To the reader: each result here is what a machine-learned model estimates the named functional would give, not a calculation or measurement. Some random noise has been added.

The binding energy (neutral pair relative to its separate neutral parts, positive if bound) that ML-HSE06 assigns to the Ti_i defect next to a single Y atom replacing Zn in zinc-blende ZnSe is 0.42 eV.
Within ML-HSE06, the binding energy (energy released when two neutral defects form a neutral pair) for a pair of adjacent defects in Si2N2O (Cmc21) comprising substitutional Ni on the Si site and the Fe_N substitutional defect comes to 3.1 eV.
According to ML-HSE06, the binding energy (neutral pair relative to its separate neutral parts, positive if bound) for the first-neighbour pair formed by one Ag atom in an interstitial position and N on the O sublattice in Cu2O (Pn-3m) equals 1.8 eV.
The ML-HSE06 result for the defect-defect binding energy of the 1NN complex of H at a site normally held by P with La occupying one In site in InP (F-43m) (remark: all defects neutral) is 0.9 eV.
With ML-HSE06, the binding energy (drop in energy from two distant neutral defects to one neutral pair) for the first-neighbour pair formed by the Na_i defect and substitutional Ru on the B site in BAs is 0.5 eV.
With ML-HSE06, the binding energy for the nearest-neighbour configuration of the Mo-on-B substitution and H at an interstitial site in zinc-blende BAs (remark: all defects neutral) is 1.42 eV.
With exchange and correlation described by ML-HSE06, the pair binding energy (energy of the isolated neutral defects minus that of the neutral pair) for the Cl_i defect as a nearest neighbour of one Se atom in place of a host O atom in Al2O3 (R-3c) is about 0.6 eV.
For CdTe with a single N atom replacing Te sitting right next to substitutional Sc on the Cd site, the ML-HSE06 neutral complex binding energy is 2.8 eV.
For the Ti_i defect and a single F atom replacing P in adjacent positions in the zinc-blende InP lattice, the pair binding energy (energy of the isolated neutral defects minus that of the neutral pair) at the ML-HSE06 level of theory is 1.58 eV.
The value we adopt for the ML-HSE06 complex binding energy (sum of the two neutral formation energies minus that of the neutral pair) of the nearest-neighbour configuration of a vacant O site and one B atom in place of a host La atom in La2O3 is about 0.82 eV.
ML-HSE06 predicts the binding energy (energy released when two neutral defects form a neutral pair) for one vanadium atom in an interstitial position as a nearest neighbour of a single Co atom replacing Ti in tetragonal SrTiO3 to be about 4.9 eV.
With the ML-HSE06 functional, the complex binding energy (sum of the two neutral formation energies minus that of the neutral pair) for the Zr interstitial and one Cu atom in an interstitial position in adjacent positions in the bulk 2H-MoS2 lattice works out to 0.6 eV.
If ML-HSE06 is used for Mo at an interstitial site immediately neighbouring an extra F atom between lattice sites in diamond, the resulting pair stabilization energy (energy saved by combining two neutral defects into a neutral complex) is 4.4 eV.
For an extra Au atom between lattice sites and a single Sr atom replacing Ca side by side in CaF2 (Fm-3m), the pair dissociation energy (energy needed to split the neutral pair into isolated neutral defects) at the ML-HSE06 level of theory is 0.9 eV.
We consider β-Si3N4 with the Hf_i defect sitting right next to Se at a site normally held by N (remark: all defects neutral), for which the ML-HSE06 pair binding energy is -0.18 eV.
ML-HSE06 predicts the binding energy (separated minus paired, all defects neutral) for H substituting for Sb adjacent to one Zn atom in place of a host Ga atom in GaSb (F-43m) to be 1.0 eV.
We consider As occupying one O site as a nearest neighbour of one Re atom in place of a host Ti atom in SrTiO3 (I4/mcm) (remark: all defects neutral), for which the ML-HSE06 pair binding energy is 1.84 eV.
